Surrogate-model predictions (not simulated directly).

ML-DFT-r2SCAN run on HfTiV4Al2 (P4/mmm) finished: interband ε2 (2 eV) = 24
ML-DFT-r2SCAN run on NbTc6Ni6As3 (Pm-3m) finished: interband ε2 (2 eV) = 32
ML-DFT-r2SCAN run on Ti2TaC2N (P-3m1) finished: interband ε2 (2 eV) = 5.3
ML-DFT-r2SCAN run on Sr3Ga2Si3 (Cmcm) finished: interband ε2 (2 eV) = 12
ML-DFT-r2SCAN run on HfFePd4Zn2 (P4/mmm) finished: interband ε2 (2 eV) = 17
ML-DFT-r2SCAN run on CaY12Ni3Au16 (Fmm2) finished: interband ε2 (2 eV) = 12
ML-DFT-r2SCAN run on Sr2Be4Cd3Si (Ibam) finished: interband ε2 (2 eV) = 14
ML-DFT-r2SCAN run on Sc2Rh3Bi2 (I4/mmm) finished: interband ε2 (2 eV) = 19
ML-DFT-r2SCAN run on MgAgIn6 (P4/mmm) finished: interband ε2 (2 eV) = 15
ML-DFT-r2SCAN run on Y3Al8Zn2Ga3NiGe4 (R-3m) finished: interband ε2 (2 eV) = 28
ML-DFT-r2SCAN run on Sr2Ni4AgP13 (F-43m) finished: interband ε2 (2 eV) = 13
ML-DFT-r2SCAN run on Y12Mg15FeNi9Pd2 (P-3m1) finished: interband ε2 (2 eV) = 16